# Machine-learning estimates

ML-r²SCAN with HSE06's shift predicts that non-crystalline hafnium-antimony-sulfur (27 at.% Hf, 36 at.% Sb and 37 at.% S) (remark: a learned potential made the glass; this method failed a lab check) has an estimated E_g (Tauc) of 1.37 eV.
ML-r²SCAN with HSE06's shift gives amorphous B46Al28Si26 oxynitride with 11% N (remark: a learned potential made the glass; this method failed a lab check) an estimated E_g (Tauc) of 6.17 eV.
ML-r²SCAN with HSE06's shift predicts that non-crystalline germanium-phosphorus-tellurium-sulfur (7 at.% Ge, 12 at.% P, 49 at.% Te and 32 at.% S) (remark: a learned potential made the glass; this method failed a lab check) has an estimated E_g (Tauc) of 0.80 eV.
ML-r²SCAN with HSE06's shift predicts that amorphous Sn59Ga30Zn11 oxide (remark: a learned potential made the glass; this method failed a lab check) has an estimated E_g (Tauc) of 2.38 eV.